rhombohedral Li3Er2Sc3Se3S6 in R3m, #160 by ML-HSE06 with spin-orbit coupling (remark: 4f levels left out) -> predicted energy band gap 2.11 eV
SrSb2O4 in C2/m by ML-HSE06 -> predicted energy band gap 3.94 eV
monoclinic Ag5Cd4Al2VS12 in C2, #5 by ML-HSE06 -> predicted energy band gap 1.35 eV
cubic Ba2ZrGeO6 in Fm-3m, #225 by ML-HSE06 -> predicted energy band gap 5.61 eV
orthorhombic CaZn2Ti2O7 in Imm2, #44 by ML-HSE06 -> predicted energy band gap 4.11 eV
triclinic Mn4Ge3PbCl24 in P-1, #2 by ML-HSE06 -> predicted energy band gap 3.63 eV
orthorhombic TiO(NO3)2 in I212121, #24 by ML-HSE06 -> predicted energy band gap 3.88 eV
monoclinic C19H17FCd2 in P21, #4 by ML-HSE06 -> predicted energy band gap 4.14 eV
triclinic Na2HfSe3 in P-1, #2 by ML-HSE06 -> predicted energy band gap 2.30 eV
orthorhombic Ra2SrF6 in Immm, #71 by ML-HSE06 -> predicted energy band gap 8.20 eV
orthorhombic GaSbAu2 in Amm2, #38 by ML-HSE06 -> predicted energy band gap 0.00 eV
orthorhombic BiGeSe4 in Pbcn, #60 by ML-HSE06 -> predicted energy band gap 1.69 eV
triclinic Zn15HfO16 in P1, #1 by ML-HSE06 -> predicted energy band gap 0.16 eV
tetragonal FrCa6Ge2H6N9 in P-4, #81 by ML-HSE06 -> predicted energy band gap 3.45 eV
orthorhombic Sr2CuHfSe5 in Cmc21, #36 by ML-HSE06 -> predicted energy band gap 0.00 eV
trigonal Cs3Ag3Te2O in P-3m1, #164 by ML-HSE06 -> predicted energy band gap 1.94 eV
orthorhombic ZnHg2Se3 in Imm2, #44 by ML-evGW0 -> predicted energy band gap 0.54 eV
tetragonal K6MgBe2C6N6 in P42/mnm, #136 by ML-HSE06 -> predicted energy band gap 4.11 eV
monoclinic Sr6Sb2PS in Cm, #8 by ML-HSE06 -> predicted energy band gap 0.07 eV
PrCo3O6 in Pnma by ML-HSE06 (remark: 4f levels left out) -> predicted energy band gap 3.31 eV
trigonal RbHSeO4 in P31c, #159 by ML-HSE06 -> predicted energy band gap 6.01 eV
monoclinic MnSn5Br12 in C2/m, #12 by ML-HSE06 -> predicted energy band gap 2.87 eV
orthorhombic CaB2N2H10 in Pbcn, #60 by ML-HSE06 -> predicted energy band gap 6.00 eV
rhombohedral Li2Zr3O4 in R-3, #148 by ML-HSE06 -> predicted energy band gap 0.21 eV